ML-r²SCAN+rVV10 gives Bi2Ca2Te5 in P-3m1, trigonal (at 300 K) a lattice thermal diffusivity of 1.69 mm²/s.

ML-r²SCAN+rVV10 gives Ag3NbO2Se2 in Cmm2 (at 300 K) a lattice thermal diffusivity of 0.42 mm²/s.

ML-DFT-r2SCAN gives Hf6SiSn2Ge3O24 in Pmn21, orthorhombic (at 300 K) a lattice thermal diffusivity of 2.65 mm²/s.

ML-r²SCAN+U predicts that CrGaAg2O4 in P-3m1, trigonal (at 300 K) has a lattice thermal diffusivity of 12.0 mm²/s.

ML-r²SCAN+U gives FeCu3Si2O8 in Pmc21, orthorhombic (at 300 K) a lattice thermal diffusivity of 1.09 mm²/s.

ML-DFT-r2SCAN gives PbZn2O4 in Imma, orthorhombic (at 300 K) a lattice thermal diffusivity of 3.12 mm²/s.

ML-DFT-r2SCAN gives RbMgF3 in Pm-3m (at 300 K) a lattice thermal diffusivity of 2.36 mm²/s.

ML-DFT-r2SCAN gives ZrAg3Y3Te8 in R-3m, rhombohedral (at 300 K) a lattice thermal diffusivity of 0.46 mm²/s.

ML-r²SCAN+rVV10 predicts that SrYAgTe2Se in Cmcm (at 300 K) has a lattice thermal diffusivity of 1.08 mm²/s.

ML-r²SCAN+U predicts that PtNiTeO6 in P-31c, trigonal (at 300 K) has a lattice thermal diffusivity of 6.5 mm²/s.

ML-DFT-r2SCAN gives ZrMgN2 in I41/amd, tetragonal (at 300 K) a lattice thermal diffusivity of 5.1 mm²/s.

ML-DFT-r2SCAN gives ScCdSbO in R-3m (at 300 K) a lattice thermal diffusivity of 0.85 mm²/s.

ML-DFT-r2SCAN gives BaPdH4 in Immm (at 300 K) a lattice thermal diffusivity of 2.53 mm²/s.

ML-r²SCAN+U predicts that WTi2O6 in C2/m, monoclinic (at 300 K) has a lattice thermal diffusivity of 3.30 mm²/s.

ML-DFT-r2SCAN gives YbSbO4 in I41/amd, tetragonal (at 300 K) a lattice thermal diffusivity of 2.90 mm²/s.

ML-DFT-r2SCAN predicts that Ca3AgGeTe2AuS4 in I-42m, tetragonal (at 300 K) has a lattice thermal diffusivity of 0.357 mm²/s.

ML-DFT-r2SCAN predicts that CuCd3InS5 in C2 (at 300 K) has a lattice thermal diffusivity of 3.45 mm²/s.

ML-DFT-r2SCAN gives Bi5Lu3O12 in I-43m, cubic (at 300 K) a lattice thermal diffusivity of 0.52 mm²/s.

ML-r²SCAN+U gives Co2VO4Cl in P21/m, monoclinic (at 300 K) a lattice thermal diffusivity of 1.94 mm²/s.

ML-r²SCAN+rVV10 gives MgRa2SbAs in Cmc21, orthorhombic (at 300 K) a lattice thermal diffusivity of 1.44 mm²/s.

ML-DFT-r2SCAN predicts that Al5AgS8 in F-43m, cubic (at 300 K) has a lattice thermal diffusivity of 1.73 mm²/s.

ML-r²SCAN+rVV10 gives Be3O4 in P21/c, monoclinic (at 300 K) a lattice thermal diffusivity of 20.7 mm²/s.

ML-DFT-r2SCAN gives AgCu4NaF10 in C2/c, monoclinic (at 300 K) a lattice thermal diffusivity of 0.42 mm²/s.

ML-r²SCAN+rVV10 predicts that GaZnRbS3 in Cm, monoclinic (at 300 K) has a lattice thermal diffusivity of 1.23 mm²/s.

ML-r²SCAN+rVV10 gives KMg2Sc4SbTe10 in C2 (at 300 K) a lattice thermal diffusivity of 0.85 mm²/s.

ML-DFT-r2SCAN gives Ca3Li6N4 in I41/amd, tetragonal (at 300 K) a lattice thermal diffusivity of 2.12 mm²/s.

ML-r²SCAN+rVV10 gives Bi4Te3 in Pnnm, orthorhombic (at 300 K) a lattice thermal diffusivity of 0.84 mm²/s.

ML-DFT-r2SCAN predicts that SnCoLiS4 in Imma, orthorhombic (at 300 K) has a lattice thermal diffusivity of 5.9 mm²/s.

ML-DFT-r2SCAN predicts that Nb2SrO6 in Pbcn, orthorhombic (at 300 K) has a lattice thermal diffusivity of 1.41 mm²/s.

ML-r²SCAN+rVV10 predicts that Ca3SiS5 in Ima2, orthorhombic (at 300 K) has a lattice thermal diffusivity of 0.78 mm²/s.

ML-DFT-r2SCAN gives VK2PO7 in C2/c, monoclinic (at 300 K) a lattice thermal diffusivity of 0.42 mm²/s.

ML-r²SCAN+U predicts that RuAlSr2O6 in R3, rhombohedral (at 300 K) has a lattice thermal diffusivity of 1.69 mm²/s.